formula & space group & theory & S-wave velocity V_S [km s⁻¹] \\
\hline
NaCu₂H₃S₂O₁₀ & C2/m & ML-r2SCAN & 3.05 \\
Ca₃Cr(BO₃)₃ & R3̄ & ML-r2SCAN+U & 4.24 \\
AuV₂Te₄ & Pm & ML-r2SCAN+rVV10 & 1.63 \\
Zr6MnSb2 & P-62m & ML-r2SCAN & 2.85 \\
Rh2CuFe3 & Cmmm & ML-r2SCAN & 2.69 \\
ScIn2CrO6 & R3 & ML-r2SCAN+U & 3.71 \\
ordered Ba₀.₂₅Sr₀.₇₅LaInPt & R3m & ML-r2SCAN & 1.46 \\
NaSr₃Bi(PO₄)₃F & P3̄ & ML-r2SCAN & 2.80 \\
W₃TaB₄ & Imm2 & ML-r2SCAN & 3.76 \\
Sc₅Cu₃AgSb₆Rh & P3̄1c & ML-r2SCAN & 2.36 \\
Sc₃Si₂₇Bi₈Pd₉Au & Pmmm & ML-r2SCAN & 2.67 \\
Nd₃Al₇ZnIn₃Cu₃ & I4/mmm & ML-r2SCAN & 2.92 \\
C₇H₆ClNO₄S & P1̄ & ML-r2SCAN+rVV10 & 1.80 \\
AuMn₄GaC₂ & P6̄m2 & ML-r2SCAN & 3.11 \\
Sr₂PtFeZn₄ & Amm2 & ML-r2SCAN & 1.85 \\
MoPdAu₂ & P4/mmm & ML-r2SCAN & 1.84 \\
Sc₂AlNi₆Ru₃Rh₇ & C2 & ML-r2SCAN & 3.15 \\
La₂Pt₆Sb₃ & P6̄2m & ML-r2SCAN & 1.52 \\
Mg₆CrGa₅TcSn₇ & Cm & ML-r2SCAN & 2.27 \\
C12H6N18OK2 & C2/c & ML-r2SCAN+rVV10 & 1.96 \\
ordered LaPtGe₀.₅Si₀.₅ & P4mm & ML-r2SCAN & 1.89 \\
Mg₅In & P6̄2m & ML-r2SCAN & 2.49 \\
Rb₂HgGe & Cmcm & ML-r2SCAN & 1.27 \\
PdBiS & C2/c & ML-r2SCAN & 1.72 \\